Surrogate-model predictions

formula & functional & remark & work of separation [J/m^2] \\
\hline
Pm$\bar{3}$m TiRe(110)/Immm Ti$_{3}$B$_{4}$(001) interface & ML-estimated r2SCAN+rVV10 & - & 3.98 \\
P63/mcm Sc5Ge3(0001) on F-43m AlP(111)A & ML-estimated r2SCAN+rVV10 & this method failed a lab check: work of separation & 2.37 \\
Fm-3m VN(100) on P-6m2 MoP(10-11) & ML-estimated r2SCAN+rVV10 & - & 2.32 \\
P63/mmc Ti2GaC(0001) on R-3m KLaTe2(10-14) & ML-estimated r2SCAN+rVV10 & this method failed a lab check: work of separation & 1.52 \\
I4/mmm In(101)/P6$_{3}$/mmc Ru(10$\bar{1}$1) interface & ML-estimated r2SCAN+rVV10 & - & 3.24 \\
P$\bar{3}$m1 MgO$_{2}$H$_{2}$(0001)/P$\bar{3}$m1 CaCd$_{2}$P$_{2}$(0001) interface & ML-estimated r2SCAN+rVV10 & - & 0.37 \\
P4/mmm PdHg(101) on C2/m In2Ge2O7(111) & ML-estimated r2SCAN+rVV10 & this method failed a lab check: work of separation & 0.98 \\
P3$_{1}$21 IrGe$_{4}$(10$\bar{1}$0)/Im$\bar{3}$m W(110) interface & ML-estimated r2SCAN+rVV10 & - & 3.67 \\
R-3 BaSnF6(01-12) on I4/mmm Ba4Sb2O(001) & ML-estimated r2SCAN+rVV10 & - & 0.47 \\
I4/mmm In(001)/F$\bar{4}$3m ZnS(100) interface & ML-estimated r2SCAN+rVV10 & this method failed a lab check: work of separation & 0.97 \\
Pm$\bar{3}$m LaSn$_{3}$(110)/Pm$\bar{3}$n V$_{3}$Sn(110) interface & ML-estimated r2SCAN+rVV10 & - & 3.8 \\
Pm$\bar{3}$m SmRh(111)/Cmcm CaTi$_{2}$O$_{4}$(001) interface & ML-estimated r2SCAN+rVV10 & - & 2.41 \\
Cu$_{3}$Au(111)/wurtzite-type AlN(10$\bar{1}$0) interface & ML-estimated r2SCAN+rVV10 & this method failed its lab check & 2 \\
Pm$\bar{3}$m LaPb$_{3}$(111)/P6/mmm YSi$_{2}$(11$\bar{2}$0) interface & ML-estimated r2SCAN+rVV10 & - & 1.27 \\
I4/mcm Ta$_{2}$Ni(101)/I4/mcm CuAl$_{2}$(101) interface & ML-estimated r2SCAN+rVV10 & - & 4.8 \\
P6/mmm TaB$_{2}$(0001)/P6$_{3}$/mmc CuS(0001) interface & ML-estimated r2SCAN+rVV10 & - & 4.26 \\
Fd$\bar{3}$m LaNi$_{2}$(111)/Pm$\bar{3}$m Na$_{3}$OCl(110) interface & ML-estimated r2SCAN+rVV10 & this method failed a lab check: work of separation & 1.11 \\
P6$_{3}$/mmc Mo$_{2}$GaC(10$\bar{1}$2)/P6$_{3}$/mmc GaS(0001) interface & ML-estimated r2SCAN+rVV10 & this method failed a lab check: work of separation & 0.75 \\
P4/mmm MnPd(110) on F-43m GaAs(111)B & ML-estimated r2SCAN+rVV10 & this method failed a lab check: work of separation & 2.08 \\
P$\bar{6}$m2 NbN(10$\bar{1}$0)/C2/m NbAs$_{2}$(20$\bar{1}$) interface & ML-estimated r2SCAN+rVV10 & - & 1.01 \\
Cmcm YGe$_{3}$(010)/Fm$\bar{3}$m Co$_{2}$MnSi(211) interface & ML-estimated r2SCAN+rVV10 & - & 3.27 \\
I4$_{1}$/a ZrGeO$_{4}$(001)/R3m InSe(0001) interface & ML-estimated r2SCAN+rVV10 & - & 0.34 \\
P6/mmm ZrB$_{2}$(10$\bar{1}$1)/Fd$\bar{3}$m ZrW$_{2}$(110) interface & ML-estimated r2SCAN+rVV10 & - & 4.7 \\
I4/mcm Mo$_{5}$Ge$_{3}$(101)/I$\bar{4}$ Ti$_{3}$Ge(101) interface & ML-estimated r2SCAN+rVV10 & - & 4.17 \\